1. fcc Co (110)/tetragonal V5Si3 (100): ML-r2SCAN+rVV10 (remark: this method failed a lab check) separation work 4.93 J m-2
2. Ca4LiNaRa4Sb6O24 (space group P1): ML-DFT-HSE06 ε∞ 3.46